These calculated values have been blurred a little, so none is exact.

For Au alloyed with Be (T = 800 K), approximate r2SCAN meta-GGA gives the segregation energy at the deepest site as about -0.91 eV.
The approximate r2SCAN meta-GGA value of the segregation energy (from the interior of Si) for Sn incorporated on Ge or Si sites at the boundary between the Si0.5Ge0.5 layer and the underlying Si(001) (1.69×10¹⁴/cm²) (remark: the alloy is an ordered stand-in) is about -0.03 eV.
Going by approximate HSE06 + SOC, the electron barrier from the first layer into the second for the Si1−xGex (x = 0.4375)/Si1−xGex (x = 0.0625) interface on a (001) Si0.5625Ge0.4375 substrate should be -0.7 eV.
Result for vacancy-assisted diffusion of substitutional As on N sites in aluminum nitride (P6_3mc, wurtzite, 1+ charge state), approximate r2SCAN meta-GGA level, upper bound on the migration barrier (in all three dimensions): 4.6 eV.
Note that the approximate r2SCAN meta-GGA segregation energy (from the interior of Si0.25Ge0.75) for interstitial Li at the Ge/Si0.25Ge0.75(001) interface (0.79×10¹⁴/cm²) (remark: the alloy is an ordered stand-in) is about 0.04 eV.
The approximate r2SCAN meta-GGA value of the lowest energy found relative to the nearest pair (charge +1, 4.16 Å apart) for Va_{O}-Zn_{Al} in alpha-alumina (R-3c) is about 0.56 eV.
Entry for N substituting for As at the Al0.25Ga0.75As/GaAs(001) heterointerface (1.56×10¹⁴/cm²): approximate r2SCAN meta-GGA energy relative to the main interface site (in place of As, in the interior of GaAs) = about 0.32 eV.
